Within ML-r²SCAN+rVV10, amorphous Al61Y16N15La8 oxide (remark: a learned potential made the glass) is found to have a tensile modulus of 124 GPa.
Fe0.51Zn0.29Co0.2 metallic glass was studied in ML-r2SCAN meta-GGA (remark: a learned potential made the glass; the modulus is about 15% above a fully relaxed glass's), where its tensile modulus equals 124 GPa.
Within ML-r²SCAN+rVV10, amorphous Zr60Ga40 oxide (remark: a learned potential made the glass) is found to have a tensile modulus of 129 GPa.
Within ML-r²SCAN+rVV10, a-Ge0.48Sb0.27S0.25 (remark: a learned potential made the glass) is found to have a tensile modulus of 45.3 GPa.
amorphous Co60Ca31P9 was studied in ML-r2SCAN meta-GGA (remark: a learned potential made the glass; the modulus is about 15% above a fully relaxed glass's), where its tensile modulus equals 61 GPa.
Within ML-r2SCAN meta-GGA, amorphous Co79P8Mo7B6 (remark: a learned potential made the glass; the modulus is about 15% above a fully relaxed glass's) is found to have a tensile modulus of 163 GPa.
amorphous Zr44W29Si27 oxide was studied in ML-r²SCAN+rVV10 (remark: a learned potential made the glass), where its tensile modulus equals 66 GPa.
Within ML-r²SCAN+rVV10, a-Te0.76Al0.15Se0.09 (remark: a learned potential made the glass) is found to have a tensile modulus of 20.7 GPa.
Within ML-r²SCAN+rVV10, amorphous silicon zinc oxynitride (Si0.86Zn0.14O1.519N0.227) (remark: a learned potential made the glass) is found to have a tensile modulus of 80 GPa.
amorphous Ga55Mg45 oxide was studied in ML-r²SCAN+rVV10 (remark: a learned potential made the glass), where its tensile modulus equals 117 GPa.
a-Te0.39Ti0.38Ga0.23 was studied in ML-r²SCAN+rVV10 (remark: a learned potential made the glass), where its tensile modulus equals 54 GPa.
Within ML-r²SCAN+rVV10, amorphous K44Te38Se18 (remark: a learned potential made the glass) is found to have a tensile modulus of 20.2 GPa.
a-Si0.57Ti0.28Hf0.15Ox was studied in ML-r²SCAN+rVV10 (remark: a learned potential made the glass), where its tensile modulus equals 75 GPa.
Within ML-r2SCAN meta-GGA, W0.29Lu0.27Ti0.24Hf0.2 metallic glass (remark: a learned potential made the glass; the modulus is about 15% above a fully relaxed glass's) is found to have a tensile modulus of 85 GPa.
Within ML-r²SCAN+rVV10, a-Si0.29Te0.28Ge0.26Se0.17 (remark: a learned potential made the glass) is found to have a tensile modulus of 34.3 GPa.
Within ML-r²SCAN+rVV10, a-B0.62Mg0.21Zr0.17O1.48 (remark: a learned potential made the glass) is found to have a tensile modulus of 76 GPa.